| crystal | space group | method | energy of formation [eV per atom] |
|---|---|---|---|
| ZrSc6Y | P-6m2 | ML-DFT-r2SCAN | 0.0 |
| Pd3AgPt4La2 | P-4m2 | ML-DFT-r2SCAN | -0.7 |